Estimated by a model fitted to DFT

Pnma La2TiO5(001) with a P4/mmm MnPt(110) overlayer
functional: ML-predicted r²SCAN+rVV10
remark: this method failed a lab check: work of separation
work per unit area to separate the interface into two free surfaces: 1.87 J m-2

P4/nmm LaCuOS(101) with a P6_3/mmc Be(0001) overlayer
functional: ML-predicted r²SCAN+rVV10
remark: this method failed a lab check: work of separation
work per unit area to separate the interface into two free surfaces: 1.42 J m-2